Approximate values from a learned model for materials that may not exist:

## Pt(001) on Li2SiO3(100) (lithium metasilicate structure)
ML-r²SCAN+rVV10 with HSE06 band edges results
electron barrier: 3.98 eV

## Tl(0001) on Nb2O5(111) (B-type pentoxide structure)
ML-r²SCAN+rVV10 with HSE06 band edges results
electron barrier: 0.50 eV

## CuPd(110) on BaSO4(100) (baryte structure)
ML-r²SCAN+rVV10 with HSE06 band edges results
electron barrier: 3.67 eV

## Pd (001)/polar orthorhombic hafnia-structured HfO2 (100) interface
ML-r²SCAN+rVV10 with HSE06 band edges results
electron barrier: 2.47 eV

## Ni (111)/Bi2O3 (010) interface
ML-r²SCAN+rVV10 with HSE06 band edges results
electron barrier: 1.27 eV

## Mg (0001)/anatase-structured TiO2 (001) interface
ML-r²SCAN+rVV10 with HSE06 band edges results
electron barrier: -0.06 eV

## Ni(001) on InTaO4(010) (wolframite structure)
ML-r²SCAN+rVV10 with HSE06 band edges results
electron barrier: 1.78 eV

## W(110) on BaWO4(001) (scheelite structure)
ML-r²SCAN+rVV10 with HSE06 band edges results
electron barrier: 1.81 eV

## AgMg (110)/MgWO4 (−111) interface
ML-r²SCAN+rVV10 with HSE06 band edges results
electron barrier: 0.47 eV

## TiN(001) on LaOBr(001) (matlockite structure)
ML-r²SCAN+rVV10 with HSE06 band edges results
electron barrier: 0.48 eV

## Au(111) on Sr2TiO4(001) (K2NiF4 structure)
ML-r²SCAN+rVV10 with HSE06 band edges results
electron barrier: 2.09 eV

## RuAl (110)/corundum-structured Al2O3 (11−20) interface
ML-r²SCAN+rVV10 with HSE06 band edges results
electron barrier: 3.40 eV